{"compound": "WMo2Te6", "space_group": "Cmcm", "method": "ML-r2SCAN and r2SCAN+rVV10", "ε(0)": 15.3}
{"compound": "PdNbF6", "space_group": "P-1", "method": "ML-r2SCAN and HSE06", "ε(0)": 6.13}
{"compound": "FeRh15O24", "space_group": "R3", "method": "ML-r2SCAN+U and HSE06", "ε(0)": 13.0}
{"compound": "SrFe(PO4)2", "space_group": "C2/m", "method": "ML-r2SCAN+U and HSE06", "ε(0)": 13.3}
{"compound": "CuNb2O6", "space_group": "C2/m", "method": "ML-r2SCAN and HSE06", "ε(0)": 18.0}
{"compound": "GaS2", "space_group": "P1", "method": "ML-r2SCAN and r2SCAN+rVV10", "ε(0)": 9.0}
{"compound": "PdTiF5", "space_group": "C2/c", "method": "ML-r2SCAN+U and HSE06", "ε(0)": 7.8}
{"compound": "Sr8CaGe15", "space_group": "Pnma", "method": "ML-DFT-r2SCAN", "ε(0)": 20.2}
{"compound": "NaMg4Zn2P5", "space_group": "P21", "method": "ML-DFT-r2SCAN", "ε(0)": 16.2}
{"compound": "Mg4Nb6N12Se", "space_group": "Cm", "method": "ML-DFT-r2SCAN", "ε(0)": 45.7}
{"compound": "HgCdAsBr", "space_group": "Pmma", "method": "ML-r2SCAN and r2SCAN+rVV10", "ε(0)": 10.5}
{"compound": "GaGeMoO6", "space_group": "P42nm", "method": "ML-r2SCAN and HSE06", "ε(0)": 24.5}
{"compound": "Sr2BiInSe5", "space_group": "Cmc21", "method": "ML-r2SCAN+rVV10", "ε(0)": 24.0}
{"compound": "Ca2HfWO6", "space_group": "P21/c", "method": "ML-r2SCAN+U and HSE06", "ε(0)": 21.3}
{"compound": "SbO2(OH)", "space_group": "F222", "method": "ML-DFT-r2SCAN", "ε(0)": 8.2}
{"compound": "Cu4B6O13", "space_group": "I-43m", "method": "ML-r2SCAN+U and HSE06", "ε(0)": 6.7}
{"compound": "Na9CeSi4S12", "space_group": "C2", "method": "ML-DFT-r2SCAN", "ε(0)": 9.4}
{"compound": "SnB2O4", "space_group": "Ama2", "method": "ML-r2SCAN+U and HSE06", "ε(0)": 17.9}
{"compound": "Cu2HgO4", "space_group": "P2/m", "method": "ML-r2SCANh", "ε(0)": 10.0}
{"compound": "AcGaWO6", "space_group": "P-31c", "method": "ML-DFT-r2SCAN", "ε(0)": 26.3}
{"compound": "Al3BC3", "space_group": "P-3c1", "method": "ML-DFT-r2SCAN", "ε(0)": 12.8}
{"compound": "CaAgAs", "space_group": "P63mc", "method": "ML-DFT-r2SCAN", "ε(0)": 22.5}
{"compound": "K3VS4", "space_group": "I-42m", "method": "ML-DFT-r2SCAN", "ε(0)": 7.5}
{"compound": "CaNi5Ta2O2N6", "space_group": "Pc", "method": "ML-DFT-r2SCAN", "ε(0)": 31.5}
{"compound": "LiTiO(VO4)", "space_group": "Pnma", "method": "ML-DFT-r2SCAN", "ε(0)": 19.7}
{"compound": "K2NiTiO4", "space_group": "Pca21", "method": "ML-r2SCAN+U and HSE06", "ε(0)": 8.5}
{"compound": "CaZn2P2", "space_group": "P-3m1", "method": "ML-DFT-r2SCAN", "ε(0)": 16.9}
{"compound": "Gd5Y3O12", "space_group": "I212121", "method": "ML-r2SCAN and HSE06", "ε(0)": 13.4}
{"compound": "Li6SbN", "space_group": "Cmme", "method": "ML-DFT-r2SCAN", "ε(0)": 16.0}
{"compound": "ordered Cd0.2Zn0.8Se", "space_group": "P3m1", "method": "ML-DFT-r2SCAN", "ε(0)": 9.5}
{"compound": "Rb7Ce3Tl5F24", "space_group": "Immm", "method": "ML-DFT-r2SCAN", "ε(0)": 12.2}
{"compound": "SiPN3", "space_group": "Pmn21", "method": "ML-DFT-r2SCAN", "ε(0)": 7.5}